Estimates for ideal, clean interfaces

ML-r2SCAN+rVV10 predicts that Fm-3m Cu(111)/F-43m BP(110) (remark: this method failed a lab check: work of separation) has a work of separation of 2.43 J/m². ML-r2SCAN+rVV10 predicts that I4/mmm TiAl3(112)/Pnma TlAgTe(100) (remark: this method failed a lab check: work of separation) has a work of separation of 1.05 J/m². ML-r2SCAN+rVV10 predicts that Pnnm OsSb2(010)/Pm-3m CsHgF3(100) has a work of separation of 1 J/m². ML-r2SCAN+rVV10 gives the CuAl2-type Ta2B(101)/Bi(0001) interface (remark: this method has passed no lab check, and failed one on pairs that react) a work of separation of 2.01 J/m². ML-r2SCAN+rVV10 predicts that P-3m1 Ag2F(01-11) on Cmce Ba2PdF6(100) (remark: this method failed a lab check: work of separation) has a work of separation of 0.86 J/m². ML-r2SCAN+rVV10 predicts that Pm-3m TiRe(110)/Cmcm NiB(010) has a work of separation of 5.24 J/m². ML-r2SCAN+rVV10 predicts that Pm-3m ScPt(110)/Cmcm Pd3S(110) has a work of separation of 3.23 J/m². ML-r2SCAN+rVV10 predicts that P4/nmm BaHCl(001)/P6_3mc CdS(11-20) has a work of separation of 0.3 J/m². ML-r2SCAN+rVV10 predicts that Fm-3m Pd(100)/Fm-3m Ni(100) has a work of separation of 4.18 J/m². ML-r2SCAN+rVV10 predicts that P4/mmm NbIr(101)/Pm-3m BaNbO3(111) has a work of separation of 3.54 J/m². ML-r2SCAN+rVV10 gives R-3m CsICl2(01-12)/I-42d ZnSiAs2(101) a work of separation of 0.47 J/m². ML-r2SCAN+rVV10 predicts that the rock salt-type NaF(001)/Al(111) interface (remark: this method failed a lab check: a work of adhesion's change between two substrates) has a work of separation of 0.32 J/m². ML-r2SCAN+rVV10 predicts that I4/mmm In(110)/Fddd TiSi2(001) has a work of separation of 1.57 J/m². ML-r2SCAN+rVV10 gives P6/mmm ScB2(11-20) on Cmce Ga(111) a work of separation of 2.81 J/m². ML-r2SCAN+rVV10 gives P4/mmm MnPt(110)/P6_3/mmc Ti(10-11) a work of separation of 4.79 J/m². ML-r2SCAN+rVV10 predicts that Fm-3m Ag(111) on I4/mcm Ta5Ge3(101) has a work of separation of 2.41 J/m².